Estimates for ideal, clean interfaces

With ML-predicted r²SCAN+rVV10, we obtain for the scandium(III) selenide (001) [Fddd]/Bi2Al4O9 (010) [Pbam] interface a work of interfacial separation of 0.43 J m⁻².
Calculations on the Cu3Au (111) [Pm-3m]/cobalt monosilicide (110) [P213] interface with ML-predicted r²SCAN+rVV10 yield a work of interfacial separation of 2.79 J m⁻².
With ML-predicted r²SCAN+rVV10, we obtain for the magnesium cyanamide (01-12) [R-3m]/selenium dioxide (100) [P42/mbc] interface a work of interfacial separation of 0.52 J m⁻².
With ML-predicted r²SCAN+rVV10, we obtain for the niobium disilicide (10-10) [P6222]/tin dioxide (110) [P42/mnm] interface (remark: this method failed a lab check: work of separation) a work of interfacial separation of 2.39 J m⁻².
With ML-predicted r²SCAN+rVV10, we obtain for the molybdenum monocarbide (10-10) [P-6m2]/zinc fluoride (100) [P42/mnm] interface (remark: this method failed a lab check: work of separation) a work of interfacial separation of 0.52 J m⁻².
Calculations on the yttrium disilicide (10-10) [P6/mmm]/RbLaS2 (10-14) [R-3m] interface with ML-predicted r²SCAN+rVV10 (remark: this method failed a lab check: work of separation) yield a work of interfacial separation of 0.65 J m⁻².
Calculations on the cadmium (0001)/SnO2-terminated cubic perovskite-structured barium stannate (001) interface with ML-predicted r²SCAN+rVV10 (remark: this method failed a lab check: a work of adhesion's change between two substrates) yield a work of separation (WoS) of 1.03 J m⁻².
Calculations on the Pt3Ge2 (100) [Pnma]/HoTl (110) [Pm-3m] interface with ML-predicted r²SCAN+rVV10 yield a work of interfacial separation of 3.32 J m⁻².
With ML-predicted r²SCAN+rVV10, we obtain for the tungsten carbide (10-10) [P-6m2]/gold (111) [Fm-3m] interface a work of interfacial separation of 2.35 J m⁻².
Calculations on the copper dialuminide (211) [I4/mcm]/RbYS2 (10-14) [R-3m] interface with ML-predicted r²SCAN+rVV10 (remark: this method failed a lab check: work of separation) yield a work of interfacial separation of 0.82 J m⁻².
Calculations on P4132 Ta3Al2C(100) on Im-3m Mo(100) with ML-predicted r²SCAN+rVV10 yield a work of interfacial separation of 5.93 J m⁻².
With ML-predicted r²SCAN+rVV10, we obtain for the hafnium nitride (100) [Fm-3m]/CaTi2O4 (001) [Cmcm] interface a work of interfacial separation of 1.85 J m⁻².